{"formula": "BaSr2Dy4RuO13", "sg": "I222", "xc": "ML-r²SCANh", "remark": "without LO-TO splitting", "highest-frequency Γ mode without LO–TO splitting [1/cm]": 767}
{"formula": "K2(H6TeS6)(SeS4)", "sg": "C2/c", "xc": "ML-r²SCAN", "remark": "without LO-TO splitting", "highest-frequency Γ mode without LO–TO splitting [1/cm]": 2392}
{"formula": "ScMo2O7F", "sg": "P2/c", "xc": "ML-r²SCAN", "remark": "without LO-TO splitting", "highest-frequency Γ mode without LO–TO splitting [1/cm]": 971}
{"formula": "MnNi4Ge2", "sg": "P42/mnm", "xc": "ML-r²SCAN", "remark": "without LO-TO splitting", "highest-frequency Γ mode without LO–TO splitting [1/cm]": 306}